# Values estimated by a neural network

Compound & Symmetry & Method & Poisson's ratio \\
\hline
Zr$_2$RhGa & Amm2 & ML-r²SCAN & 0.343 \\
La2Ir4VSb3 & P-4m2 & ML-r²SCAN & 0.348 \\
Ba4As2Se & I41/amd & ML-r2SCAN+rVV10 & 0.369 \\
Sr2CaLa3PtRh2 & Amm2 & ML-r²SCAN & 0.322 \\
Ti$_6$BiAs & Amm2 & ML-r²SCAN & 0.299 \\
Ca5Cd2As6 & P1 & ML-r2SCAN+rVV10 & 0.249 \\
KIn$_5$Sb$_5$ & R$\bar{3}$m & ML-r2SCAN+rVV10 & 0.293 \\
Ca6Ta27Al2PtC29 & P63/m & ML-r²SCAN & 0.248 \\